Estimated by a model fitted to DFT

Crystal & Space group & System & Method & Result \\
\hline
diamond cubic silicon & - & vanadium interstitial adjacent to the cobalt interstitial & ML-predicted HSE06 & E$_{bind}$ for Co$_\text{i}$[0] + vanadium$_\text{i}$[0] → (Co$_\text{i}$–vanadium$_\text{i}$)[0] (energy cost of separating the pair) 0.93 eV \\
α-quartz silicon dioxide & - & sodium interstitial adjacent to the potassium interstitial & ML-predicted HSE06 & E$_{bind}$ for K$_\text{i}$[+] + Na$_\text{i}$[+] → (K$_\text{i}$–Na$_\text{i}$)[2+] (energy cost of separating the pair) -0.96 eV \\
sinoite (disilicon dinitride oxide) & - & tungsten replacing silicon adjacent to lithium replacing silicon & ML-HSE06 & E$_{bind}$ for Li$_\text{Si}$[-] + W$_\text{Si}$[2+] → (Li$_\text{Si}$–W$_\text{Si}$)[+] (energy cost of separating the pair) 2.25 eV \\
theta-aluminum oxide & No. 12 & lithium interstitial adjacent to the potassium interstitial & ML-predicted HSE06 & E$_{bind}$ for n-type limit, E$_F$ = E$_c$ (energy cost of separating the pair) 1.06 eV \\
cubic gallium(III) arsenide & - & zirconium replacing gallium adjacent to hafnium replacing gallium & ML-predicted HSE06 & E$_{bind}$ for neutral defects (energy cost of separating the pair) -0.09 eV \\
4H-silicon carbide & No. 186 & phosphorus replacing carbon adjacent to magnesium replacing carbon & ML-estimated HSE06 & E$_{bind}$ for Mg$_\text{C}$[-] + P$_\text{C}$[+] → (Mg$_\text{C}$–P$_\text{C}$)[0] (energy cost of separating the pair) 0.51 eV \\
HfO2 & Pca21 & Si on Hf's site next to W on Hf's site & ML-predicted HSE06 & E$_{bind}$ for n-type limit, E$_F$ = E$_c$ (energy cost of separating the pair) -0.93 eV \\
monoclinic ZrO2 & P21/c & Mo on Zr's site next to Se on O's site & estimated HSE06 & E$_{bind}$ for E$_F$ = E$_v$ + E$_g$/2 (energy cost of separating the pair) 0.45 eV \\
rutile germania & - & zirconium replacing germanium adjacent to aluminum replacing germanium & ML-HSE06 & E$_{bind}$ for Al$_\text{Ge}$[0] + Zr$_\text{Ge}$[0] → (Al$_\text{Ge}$–Zr$_\text{Ge}$)[0] (energy cost of separating the pair) 0.12 eV \\
wurtzite zinc(II) oxide & No. 186 & selenium replacing oxygen adjacent to silver replacing zinc & ML-HSE06 & E$_{bind}$ for Ag$_\text{Zn}$[-] + Se$_\text{O}$[0] → (Ag$_\text{Zn}$–Se$_\text{O}$)[-] (energy cost of separating the pair) 0.2 eV \\
cubic diamond (carbon) & - & chromium interstitial adjacent to substitutional silicon & ML-estimated HSE06 & E$_{bind}$ for Si$_\text{C}$[0] + Cr$_\text{i}$[0] → (Si$_\text{C}$–Cr$_\text{i}$)[0] (energy cost of separating the pair) 0.79 eV \\
CaF2 & Fm-3m & Si on Ca's site next to Sn on Ca's site & ML-predicted HSE06 & E$_{bind}$ for Si$_\text{Ca}$[2+] + Sn$_\text{Ca}$[2+] → (Si$_\text{Ca}$–Sn$_\text{Ca}$)[4+] (energy cost of separating the pair) -0.59 eV \\
periclase (magnesia) & - & phosphorus replacing magnesium adjacent to sodium replacing magnesium & estimated HSE06 & E$_{bind}$ for Na$_\text{Mg}$[-] + P$_\text{Mg}$[-] → (Na$_\text{Mg}$–P$_\text{Mg}$)[2-] (energy cost of separating the pair) -0.12 eV \\
c-indium(III) oxide & - & sulfur replacing oxygen adjacent to fluorine replacing oxygen & surrogate HSE06 & E$_{bind}$ for F$_\text{O}$[+] + S$_\text{O}$[4+] → (F$_\text{O}$–S$_\text{O}$)[5+] (energy cost of separating the pair) -1.01 eV \\
wurtzite aluminum nitride & No. 186 & lithium interstitial adjacent to the cobalt interstitial & ML-HSE06 & E$_{bind}$ for Co$_\text{i}$[-] + Li$_\text{i}$[+] + e⁻ → (Co$_\text{i}$–Li$_\text{i}$)[-] (energy cost of separating the pair) 1.22 eV \\
beta-gallium(III) oxide & - & interstitial gallium adjacent to titanium replacing gallium & ML-estimated HSE06 & E$_{bind}$ for Ti$_\text{Ga}$[+] + Ga$_\text{i}$[3+] → (Ti$_\text{Ga}$–Ga$_\text{i}$)[4+] (energy cost of separating the pair) -0.92 eV \\
IGZO (InGaZnO$_4$) & No. 10 & interstitial zinc adjacent to titanium replacing indium, modeled as an ordered alloy & ML-estimated HSE06 & E$_{bind}$ for Ti$_\text{In}$[+] + Zn$_\text{i}$[0] → (Ti$_\text{In}$–Zn$_\text{i}$)[+] (energy cost of separating the pair) 0.36 eV \\
HZO (HfZrO$_4$) & No. 7 & silicon replacing zirconium adjacent to potassium replacing zirconium, modeled as an ordered alloy & estimated HSE06 & E$_{bind}$ for E$_F$ = E$_v$ + E$_g$/2 (energy cost of separating the pair) 1.08 eV \\
zinc-blende gallium antimonide & No. 216 & nitrogen interstitial adjacent to chlorine replacing antimony & ML-HSE06 & E$_{bind}$ for Cl$_\text{Sb}$[0] + N$_\text{i}$[-] → (Cl$_\text{Sb}$–N$_\text{i}$)[-] (energy cost of separating the pair) 0.95 eV \\
beta-silicon nitride & - & vanadium interstitial adjacent to bromine replacing nitrogen & ML-estimated HSE06 & E$_{bind}$ for Br$_\text{N}$[2+] + vanadium$_\text{i}$[2+] → (Br$_\text{N}$–vanadium$_\text{i}$)[4+] (energy cost of separating the pair) -1.87 eV \\
diamond-cubic Ge & Fd-3m & Bi on Ge's site next to interstitial Co & ML-predicted HSE06 & E$_{bind}$ for E$_F$ = E$_v$ + E$_g$/2 (energy cost of separating the pair) -0.34 eV \\